Surrogate-model predictions for known or invented materials (not simulated directly):

Sr3MoO6 in P21/c, neutral Sr vacancy, Sr-rich by ML-r²SCAN -> ΔM_tot 0.0 μB